| Compound | Space group | System | Theory | Remark | Result |
|---|---|---|---|---|---|
| BL WCu₂Se₄ | - | - | ML-r2SCAN+rVV10 | this method failed a lab check | interfacial work of separation 0.31 J m-2 |
| carbon | P6₃/mmc, No. 194 | dilute Al dopant | ML-r2SCAN+rVV10 | - | solution enthalpy referenced to the pure solute element 6.0 eV |
| intermetallic ZrNbNi (10-10) surface | P6₃/mmc, No. 194 | - | ML-r²SCAN | - | work function 3.8 eV |
| GaTiN₂ (gallium titanium nitride) | P4/mmm, No. 123 | neutral N vacancy, N-rich | ML-r²SCAN | - | formation energy 1.1 eV |
| non-crystalline Si–W–O–N (17.3 at.% Si, 12.5 at.% W, 66.7 at.% O and 3.5 at.% N) | - | - | ML-r2SCAN with HSE06's shift | a learned potential made the glass; this method failed a lab check | predicted Tauc optical gap 4.1 eV |
| β-AlGa₀.₇₅In₀.₂₅O₃/β-Ga₁.₇₅In₀.₂₅O₃ heterojunction, pseudomorphic on β-Al₀.₇₅In₀.₂₅GaO₃(010) | - | - | an ML model of a dielectric-dependent hybrid + spin-orbit coupling | this method failed a lab check | conduction-band edge of β-In₀.₂₅Ga₁.₇₅O₃ above that of β-AlIn₀.₂₅Ga₀.₇₅O₃ -0.9 eV |
| LuYK₂Cs₂F₁₀ | P2₁/c, No. 14 | - | ML-r²SCAN | - | total (electronic + ionic) dielectric constant 7 |
| intermetallic MnNi₄Zn₃ (110) surface | Im-3m, No. 229 | - | an ML model of the study of adsorption in HSE06 (starting from r2SCAN's structures) | - | energy of adsorption of OH from the Heyd–Scuseria–Ernzerhof (HSE06) functional -0.4 eV |
| YNb₂C₃ (yttrium niobium carbide) | P-3m1, No. 164 | - | ML-r²SCAN | - | resistivity ρ at 300 K 57 μΩ·cm |
| C₂₀H₂₈Br₂N₈ | P-1, No. 2 | - | ML-r2SCAN+rVV10 | - | hole effective mass mh* 8 m_0 |
| NiP₃ on top of InGaP₂ (001) | - | - | ML-r2SCAN with HSE06 band edges | this method failed a lab check | φBn 0.9 eV |
| AgPd₃F₉ (silver palladium fluoride) | Cmcm, No. 63 | - | ML-r²SCAN | - | predicted bandgap energy 0.0 eV |
| ML WS₂/NiSi₂ (111) interface | - | - | ML-r2SCAN+rVV10 with HSE06 band edges | this method failed a lab check | φBn 0.7 eV |
| SmTlP₂Se₆ | P2₁, No. 4 | - | ML-HSE06 | 4f levels left out | predicted bandgap energy 2.2 eV |
| BL AgC₃NH₄I | - | - | ML-r2SCAN+rVV10 | this method failed a lab check | interfacial work of separation 0.25 J m-2 |
| non-crystalline AsSbTe (atomic ratio As:Sb:Te = 17:33:50) | - | - | ML-r2SCAN+rVV10 | a learned potential made the glass | Young modulus 22 GPa |